Machine-learning estimates, not calculations

When In<sub>Si</sub>–O<sub>N</sub> in beta-Si<sub>3</sub>N<sub>4</sub> [P6<sub>3</sub>/m] is calculated with surrogate hybrid DFT (HSE06), the binding energy (positive if they attract) (between neutral defects) is 5.13 eV.
We ran surrogate hybrid DFT (HSE06) on Cu<sub>i</sub>–O<sub>i</sub> in alpha-Al<sub>2</sub>O<sub>3</sub> and found that its binding energy (positive if they attract) (between neutral defects) is 4.56 eV.
When a pair made of an Ag atom occupying a Be lattice site and a W atom occupying a Be lattice site in wurtzite BeO is calculated with ML-predicted hybrid DFT (HSE06), the binding energy (positive if they attract) (Fermi level at the conduction band's bottom) is -0.94 eV.
We ran surrogate hybrid DFT (HSE06) on Sc<sub>Hf</sub>–Si<sub>Hf</sub> in monoclinic HfO<sub>2</sub> [P2<sub>1</sub>/c] and found that its binding energy (positive if they attract) (Sc_Hf(-1) + Si_Hf(0) → Sc_Hf–Si_Hf(-1)) is 0.25 eV.
When Si<sub>C</sub>–v<sub>C</sub> in 4H-SiC [P6<sub>3</sub>mc] is calculated with surrogate hybrid DFT (HSE06), the binding energy (positive if they attract) (Fermi level at the conduction band's bottom) is 1.37 eV.
When Au<sub>C</sub>–O<sub>i</sub> in cubic diamond (C) is calculated with surrogate hybrid DFT (HSE06), the binding energy (positive if they attract) (Au_C(-1) + O_i(0) → Au_C–O_i(-1)) is 2.66 eV.
When Al on Mg's site next to Ca on Mg's site in MgO [Fm-3m] is calculated with estimated hybrid DFT (HSE06), the binding energy (positive if they attract) (Al_Mg(+1) + Ca_Mg(0) → Al_Mg–Ca_Mg(+1)) is 0 eV.
When Si<sub>Ge</sub>–Te<sub>Ge</sub> in diamond-cubic Ge is calculated with surrogate hybrid DFT (HSE06), the binding energy (positive if they attract) (Fermi level at the conduction band's bottom) is -0.08 eV.
When As<sub>Ga</sub>–Sn<sub>Ga</sub> in zincblende GaAs is calculated with ML-predicted hybrid DFT (HSE06), the binding energy (positive if they attract) (As_Ga(0) + Sn_Ga(+1) → As_Ga–Sn_Ga(+1)) is 0.11 eV.
We ran ML-hybrid DFT (HSE06) on W<sub>Ce</sub>–Cl<sub>i</sub> in fluorite CeO<sub>2</sub> and found that its binding energy (positive if they attract) (W_Ce(+1) + Cl_i(-1) → W_Ce–Cl_i(0)) is 1.13 eV.
We ran estimated hybrid DFT (HSE06) on Re<sub>Zr</sub>–O<sub>i</sub> in monoclinic ZrO<sub>2</sub> and found that its binding energy (positive if they attract) (Re_Zr(-2) + O_i(-2) → Re_Zr–O_i(-4)) is -0.56 eV.
We ran ML-hybrid DFT (HSE06) on v<sub>O</sub>–F<sub>i</sub> in β-Ga<sub>2</sub>O<sub>3</sub> and found that its binding energy (positive if they attract) (between neutral defects) is 2.28 eV.
When Be on Zn's site next to Fe on In's site in InGaZnO4 [P2/m] (an ordered alloy) is calculated with estimated hybrid DFT (HSE06), the binding energy (positive if they attract) (Be_Zn(+1) + Fe_In(+1) → Be_Zn–Fe_In(+2)) is -0.14 eV.
We ran surrogate hybrid DFT (HSE06) on Mn<sub>Sr</sub>–Mo<sub>Sr</sub> in tetragonal SrTiO<sub>3</sub> and found that its binding energy (positive if they attract) (Mn_Sr(0) + Mo_Sr(+4) → Mn_Sr–Mo_Sr(+4)) is 0.27 eV.
When P<sub>O</sub>–C<sub>i</sub> in hexagonal La<sub>2</sub>O<sub>3</sub> [P-3m1] is calculated with estimated hybrid DFT (HSE06), the binding energy (positive if they attract) (P_O(-1) + C_i(0) → P_O–C_i(-1)) is 1.25 eV.
We ran ML-estimated hybrid DFT (HSE06) on Ni on Mo's site next to Zr on Mo's site in 2H-MoS2 [P63/mmc] and found that its binding energy (positive if they attract) (Ni_Mo(0) + Zr_Mo(-2) + h⁺ → Ni_Mo–Zr_Mo(-1)) is 0.4 eV.
When In<sub>Si</sub>–Sb<sub>Zr</sub> in zircon-type ZrSiO<sub>4</sub> is calculated with ML-estimated hybrid DFT (HSE06), the binding energy (positive if they attract) (between neutral defects) is 4.47 eV.
We ran estimated hybrid DFT (HSE06) on Ga<sub>Al</sub>–Li<sub>i</sub> in wurtzite AlN and found that its binding energy (positive if they attract) (between neutral defects) is 0.1 eV.
When Ge<sub>Ga</sub>–Ta<sub>Ga</sub> in wurtzite GaN is calculated with ML-predicted hybrid DFT (HSE06), the binding energy (positive if they attract) (Ge_Ga(+1) + Ta_Ga(+1) → Ge_Ga–Ta_Ga(+2)) is -0.38 eV.
When Br on Si's site next to interstitial Mn in diamond cubic Si [Fd-3m] is calculated with surrogate hybrid DFT (HSE06), the binding energy (positive if they attract) (Br_Si(+1) + Mn_i(+1) → Br_Si–Mn_i(+2)) is 0.71 eV.
When Be<sub>In</sub>–F<sub>O</sub> in c-In<sub>2</sub>O<sub>3</sub> is calculated with ML-estimated hybrid DFT (HSE06), the binding energy (positive if they attract) (Be_In(0) + F_O(+1) → Be_In–F_O(+1)) is 0.5 eV.
When Se<sub>P</sub>–Se<sub>P</sub> in zincblende GaP is calculated with ML-estimated hybrid DFT (HSE06), the binding energy (positive if they attract) (Fermi level at the valence band's top) is -0.36 eV.
We ran ML-hybrid DFT (HSE06) on F<sub>i</sub>–O<sub>i</sub> in cuprite (Cu<sub>2</sub>O) and found that its binding energy (positive if they attract) (between neutral defects) is 0.61 eV.
When F on O's site next to interstitial Zn in wurtzite ZnO [P63mc] is calculated with ML-hybrid DFT (HSE06), the binding energy (positive if they attract) (F_O(+1) + Zn_i(+2) + 2 e⁻ → F_O–Zn_i(+1)) is -0.36 eV.
We ran ML-estimated hybrid DFT (HSE06) on As<sub>O</sub>–Si<sub>Y</sub> in cubic Y<sub>2</sub>O<sub>3</sub> and found that its binding energy (positive if they attract) (between neutral defects) is 4.07 eV.
We ran ML-hybrid DFT (HSE06) on Be<sub>i</sub>–H<sub>i</sub> in zircon-type HfSiO<sub>4</sub> and found that its binding energy (positive if they attract) (Be_i(-2) + H_i(-1) → Be_i–H_i(-3)) is 0.07 eV.
When Te<sub>O</sub>–Be<sub>i</sub> in α-quartz SiO<sub>2</sub> is calculated with ML-predicted hybrid DFT (HSE06), the binding energy (positive if they attract) (Te_O(0) + Be_i(0) → Te_O–Be_i(0)) is 0.98 eV.
When C<sub>Zr</sub>–Li<sub>Zr</sub> in HfZrO<sub>4</sub> [Pc] (alloy in an ordered configuration) is calculated with surrogate hybrid DFT (HSE06), the binding energy (positive if they attract) (C_Zr(0) + Li_Zr(-1) → C_Zr–Li_Zr(-1)) is 1.38 eV.
We ran ML-hybrid DFT (HSE06) on Ga<sub>B</sub>–v<sub>B</sub> in h-BN [P6<sub>3</sub>/mmc] and found that its binding energy (positive if they attract) (Ga_B(0) + v_B(-3) → Ga_B–v_B(-3)) is 1.66 eV.
We ran surrogate hybrid DFT (HSE06) on Be<sub>Zn</sub>–I<sub>S</sub> in zincblende ZnS and found that its binding energy (positive if they attract) (Be_Zn(0) + I_S(+1) → Be_Zn–I_S(+1)) is 0.45 eV.
When Y<sub>In</sub>–Li<sub>i</sub> in CuAu-I ordered InGaAs<sub>2</sub> [P-4m2] (alloy in an ordered configuration) is calculated with ML-estimated hybrid DFT (HSE06), the binding energy (positive if they attract) (Fermi level at the conduction band's bottom) is 0.03 eV.
We ran surrogate hybrid DFT (HSE06) on Ga<sub>Ge</sub>–Cu<sub>i</sub> in argutite (GeO<sub>2</sub>) and found that its binding energy (positive if they attract) (Ga_Ge(-1) + Cu_i(+2) → Ga_Ge–Cu_i(+1)) is 1.06 eV.